A fitted model's guesses for known or invented materials:

trigonal Sc3TiSn2C2 (P3m1) / ML-r2SCAN meta-GGA / G-modulus: 78 GPa
cubic Nb6Mo2CN(111) slab (Fm-3m) / ML-DFT (PBEsol) / vacuum work function: 4.43 eV